All values below are estimates from a machine-learned model of what the named method would give, not calculations or measurements. Some random noise has been added.

The value we adopt for the ML-predicted HSE06 total neutral-cluster binding energy of the dopant-decorated vacancy BeSb3V in Si (Fd-3m) is 6.7 eV.
For a system consisting of one C atom in an interstitial position in the first coordination shell of Hf substituting for Ge in Ge, the ML-predicted HSE06 defect binding energy (pair and separate parts all uncharged, positive means bound) is 1.9 eV.
With the ML-predicted HSE06 functional, the pair binding energy (energy of the isolated neutral defects minus that of the neutral pair) for a defect pair in SiGe with an empty Si lattice site next to substitutional Ta on the Si site works out to about 2.8 eV.
The minimum segregation energy (interface minus semiconductor interior, at the most favourable site) for the Nb interstitial located at the Si(110)/Hf5Ge3 boundary (remark: an idealized interface), according to ML-predicted r2SCAN, is -3.3 eV.
The ML-predicted r2SCAN+rVV10 number for the relaxed work of separation (cost per unit area of detaching the film, with the impurity on the more favourable face) of Ni(001) on rock salt-type TaN(001) with a sheet density of 8.3e14 B atoms per cm² trapped beneath the film (remark: this method has passed no lab check, and failed one on pairs that react) is 3.64 J/m².
Note that the ML-predicted r2SCAN bulk-to-interface transfer energy (dopant energy at the best interface site minus that in the semiconductor) for the Sn-on-Si substitution at the Si(001) face beneath a layer of TaB2 (AlB2 type) (remark: an idealized interface) is about -0.1 eV.
For the NiAl(110)/TaB(111) (CrB structure) stack with 1.4e15 atoms/cm² of B between the layers (remark: not checked against measurements), the ML-predicted r2SCAN separation energy per unit area (after relaxation, impurity kept on the side that minimizes the energy) is 2.9 J/m2.
Using ML-predicted r2SCAN+rVV10, we find that the relaxed interfacial work of separation for Cd(0001) deposited over 0.12 ML of Al on LaOBr(001) (matlockite structure) (remark: this method failed a lab check: a work of adhesion's change between two substrates) is 0.3 J/m2.
